GaVSi2 (#2), (100) surface by ML-r2SCAN meta-GGA -> surface formation energy 1.37 J m⁻²
Ni3Ir4Si (#139), (001) surface by ML-r2SCAN meta-GGA -> surface formation energy 2.52 J m⁻²
Al2Ta3P (#213), (111) surface by ML-r2SCAN meta-GGA -> surface formation energy 2.13 J m⁻²
Pt6Pd6NiCuTa2 (#139), (109) surface by ML-r2SCAN meta-GGA -> surface formation energy 1.86 J m⁻²